P63mc GaN(10-10) on P2/c InNbO4(010) was studied in ML-r2SCAN+rVV10 with HSE06 band edges, where its valence offset (film less substrate) equals 1.95 eV.

Within ML-r2SCAN+rVV10 with HSE06 band edges, the hexagonal ZnO(10-10)/orthorhombic Si2CN4(100) interface is found to have a valence offset (film less substrate) of -0.28 eV.

the orthorhombic CaSnO3(100)/cubic BaSnO3(100) interface was studied in ML-r2SCAN+rVV10 with HSE06 band edges, where its valence offset (film less substrate) equals -0.21 eV.

Within ML-r2SCAN+rVV10 with HSE06 band edges, the cubic AlP(110)/cubic Ca3BiN(110) interface is found to have a valence offset (film less substrate) of -2.22 eV.

the cubic CdSe(110)/TiO2(100) (P42/mnm) interface was studied in ML-r2SCAN+rVV10 with HSE06 band edges, where its valence offset (film less substrate) equals 2.05 eV.

Within ML-r2SCAN+rVV10 with HSE06 band edges, the tetragonal Cu2CdSnS4(001)/monoclinic MgWO4(110) interface, lattice match 2 is found to have a valence offset (film less substrate) of 3.67 eV.

Within ML-r2SCAN+rVV10 with HSE06 band edges, the tetragonal HgCdTe2(001) [zincblende (100)]/hexagonal WSe2(0001) interface is found to have a valence offset (film less substrate) of 0.14 eV.

Within ML-r2SCAN+rVV10 with HSE06 band edges, the hexagonal BaAgP(10-12)/orthorhombic Sr2Nb2O7(010) interface is found to have a valence offset (film less substrate) of 3.89 eV.

Amm2 BaTiO3(010) on Pnma LaFeO3(100) was studied in ML-r2SCAN+rVV10 with HSE06 band edges, where its valence offset (film less substrate) equals -0.80 eV.

P21/m Zn3Mo2O9(001) on Cc Cu2GeSe3(010) was studied in ML-r2SCAN+rVV10 with HSE06 band edges, where its valence offset (film less substrate) equals -2.49 eV.

Within ML-r2SCAN+rVV10 with HSE06 band edges, the trigonal MgI2(0001)/cubic CaS(100) interface is found to have a valence offset (film less substrate) of -1.44 eV.

Within ML-r2SCAN+rVV10 with HSE06 band edges, the trigonal SnSe2(0001)/cubic ZnTe(100) interface is found to have a valence offset (film less substrate) of -1.09 eV.

Within ML-r2SCAN+rVV10 with HSE06 band edges, the rhombohedral AlF3(10-14)/orthorhombic Sb2S3(100) interface is found to have a valence offset (film less substrate) of -6.00 eV.

Within ML-r2SCAN+rVV10 with HSE06 band edges, the tetragonal InGaSb2(100) [zincblende (110)]/tetragonal Sr2TiO4(001) interface is found to have a valence offset (film less substrate) of 2.74 eV.

Within ML-r2SCAN+rVV10 with HSE06 band edges, the cubic LiF(100)/cubic GeTe(100) interface, lattice match 2 is found to have a valence offset (film less substrate) of -5.09 eV.

Within ML-r2SCAN+rVV10 with HSE06 band edges, the orthorhombic OsAs2(101)/orthorhombic AlInN2(100) [wurtzite (11-20)] interface is found to have a valence offset (film less substrate) of 1.50 eV.